Estimated by a model fitted to DFT

estimated DFT-HSE06 run on monoclinic hafnium oxide (P21/c), Cd_Hf–B_Hf complex (remark: shallow levels aren't counted) finished: (+/0) CTL above the VBM = 0.73 eV
estimated DFT-HSE06 run on Si2N2O (Cmc21), F on O's site next to Ga on N's site finished: complex binding energy for (F_O-Ga_N)^- formed from F_O^- + Ga_N^0 (positive if bound) = 1.46 eV
estimated DFT-HSE06 run on wurtzite aluminum nitride (P63mc), V_N–Ta_Al complex (remark: shallow levels aren't counted) finished: (0/-) CTL above the VBM = 4.29 eV
surrogate DFT-r2SCAN run on cuprite cuprous oxide, strontium diffusing interstitially, q = +2 finished: migration barrier = 0.4 eV
estimated DFT-HSE06 run on c-boron nitride, O_N–Cl_N complex finished: complex binding energy for (Cl_N-O_N)^0 formed from Cl_N^0 + O_N^0 (positive if bound) = 1.41 eV
ML-estimated DFT-HSE06 run on 2H-tungsten diselenide (P63/mmc), V_Se–Lu_W complex finished: complex binding energy for (Lu_W-V_Se)^+ formed from Lu_W^+ + V_Se^0 (positive if bound) = 1.3 eV
ML-predicted DFT-HSE06 run on monoclinic IGZO (InGaZnO4) (P2/m), In_i–Y_Zn complex, atomically ordered alloy (remark: shallow levels aren't counted) finished: (+/0) CTL above the VBM = 2.88 eV
surrogate DFT-r2SCAN run on zinc-blende ZnSe, tungsten diffusing interstitially, q = +4 finished: migration barrier = 1.38 eV
ML-predicted DFT-r2SCAN run on fcc nickel, nickel-vacancy-assisted migration of nickel-site lanthanum finished: migration barrier = 1.7 eV
ML-predicted DFT-r2SCAN run on zircon-type hafnium silicate, oxygen-vacancy-assisted migration of oxygen-site arsenic, q = +1 finished: migration barrier = 2.74 eV
ML-estimated DFT-HSE06 run on zinc-blende CdTe (F-43m), F on Te's site next to In on Cd's site finished: complex binding energy for (F_Te-In_Cd)^2+ formed from F_Te^+ + In_Cd^+ (positive if bound) = -0.17 eV
ML-predicted DFT-r2SCAN run on Au (Fm-3m), Nb migration by the vacancy mechanism, fcc, on Au's site, paired with a vacancy of Au finished: migration barrier = 1 eV